In6LaNi4 (I-42m) by ML-DFT (r2SCAN) → √⟨v_F²⟩ 3.46 ×10⁵ m/s
Sr4Au9Al13 (P-6m2) by ML-DFT (r2SCAN) → √⟨v_F²⟩ 5.92 ×10⁵ m/s
AuMg6Ni2 (P-3m1) by ML-DFT (r2SCAN) → √⟨v_F²⟩ 7.20 ×10⁵ m/s
CInMnY2 (P4/mmm) by ML-DFT (r2SCAN) → √⟨v_F²⟩ 4.22 ×10⁵ m/s
Sc2VFe3Cu3Ni5 (Fddd) by ML-DFT (r2SCAN) → √⟨v_F²⟩ 2.74 ×10⁵ m/s
GeHfRu4Sr2 (P4/mmm) by ML-DFT (r2SCAN) → √⟨v_F²⟩ 4.36 ×10⁵ m/s
CaAl2 (Fd-3m) by ML-DFT (r2SCAN) → √⟨v_F²⟩ 7.83 ×10⁵ m/s
Al5MnZn6 (Cmmm) by ML-DFT (r2SCAN) → √⟨v_F²⟩ 8.5 ×10⁵ m/s